A vacant Zn site in Zn3TeS2 [#43] was studied in ML-DFT-HSE06 (remark: further charges may be stable), where its acceptor level (0/−1) above Ev equals 0.64 eV. Within ML-r²SCAN+rVV10, Sn2ZnCaBr6Cl2 [#2] is found to have a predicted band-gap energy of 3.19 eV. Within ML-r²SCAN with HSE06 band edges, interstitial O in C11H16O5 [P-1] (remark: further charges may be stable) is found to have a donor level (+1/0) above Ev of 0.59 eV. Within ML-r²SCAN+rVV10, the (130) surface plane of Lu2BaS4 [#63] is found to have an E_vac − E_VBM of 4.97 eV. Within ML-DFT-r2SCAN, Bi7Ca3Si4 [#44] is found to have a predicted band-gap energy of 0.00 eV. the In0.75Ga0.25As–Al0.0625Ga0.9375Sb heterointerface, strained to InAs (110) was studied in ML-HSE06 + spin-orbit coupling (remark: this method failed a lab check), where its VBO (In0.75Ga0.25As relative to Al0.0625Ga0.9375Sb) equals -0.55 eV. HfC on a c-BN(001) substrate was studied in ML-DFT-r2SCAN, where its interfacial energy equals 4.07 J/m^2. A native O interstitial in SnCuO3 [#161] (under the most favorable growth conditions for the defect) was studied in ML-r²SCAN with HSE06 band edges (remark: further charges may be stable), where its defect formation energy E^f for a mid-gap Fermi level equals 3.17 eV.